Estimated by a model fitted to DFT

P63/mmc Zr2InN(0001) on P6/mmm LaGa2(10-11) by ML-r²SCAN+rVV10 => ideal work of separation (W_sep) 2.83 J/m2
I4/m Nb4N5(100) on P-62m CaAgAs(10-10) by ML-r²SCAN+rVV10 (remark: this method failed a lab check: work of separation) => ideal work of separation (W_sep) 2.18 J/m2
L12 NbRh3(100)/TiSi2(010) [Cmcm] stack by ML-r²SCAN+rVV10 => ideal work of separation (W_sep) 4.82 J/m2
Pm-3m CuAu3(100) on P43212 ZnP2(001) by ML-r²SCAN+rVV10 (remark: this method failed a lab check: work of separation) => ideal work of separation (W_sep) 1.57 J/m2
hexagonal Zr(0001)/cubic PrH2(110) stack by ML-r²SCAN+rVV10 => ideal work of separation (W_sep) 2.06 J/m2
hexagonal SrPd5(0001)/monoclinic ZrSe3(001) stack by ML-r²SCAN+rVV10 (remark: this method failed a lab check: work of separation) => ideal work of separation (W_sep) 1.57 J/m2
monoclinic CoGe(110)/face-centered cubic Pd(111) stack by ML-r²SCAN+rVV10 => ideal work of separation (W_sep) 3.7 J/m2
P4132 Nb3Al2C(100) on Pnma HfSi(210) by ML-r²SCAN+rVV10 => ideal work of separation (W_sep) 3.14 J/m2